A fitted model's guesses for real and hypothetical materials (not simulated directly):

ML-r2SCAN predicts that Y4Ni2VGa [R-3m] has an A_U of 0.110.
ML-r2SCAN predicts that diboron trioxide (B₂O₃) [R3̄c, no. 167] has an A_U of 15.3.
ML-r2SCAN gives MnHf₆P₂ [P6̄2m, no. 189] an A_U of 0.34.
ML-r2SCAN predicts that CuNiHf [C2/m, no. 12] has an A_U of 1.14.
ML-r²SCAN+rVV10 predicts that C₂₂H₂₈Cd₂Cl₂F₄O₆ [P1̄, no. 2] has an A_U of 3.3.
ML-r²SCAN+U gives Ni2MoSr3(CrO4)6 [P1] an A_U of 0.50.
ML-r2SCAN gives Ga₈Ag₅ [I4̄3m, no. 217] an A_U of 0.271.
ML-r2SCAN predicts that LuSc(BO3)2 [P1] has an A_U of 0.94.
ML-r2SCAN predicts that Hf3RhO [Cmcm] has an A_U of 0.187.
ML-r2SCAN gives Zr₆AgN₄ [Cmcm, no. 63] an A_U of 0.156.
ML-r2SCAN predicts that HoTi2Ge2 [I4/mmm] has an A_U of 0.46.
ML-r2SCAN gives CuY₂GeN [P1̄, no. 2] an A_U of 0.44.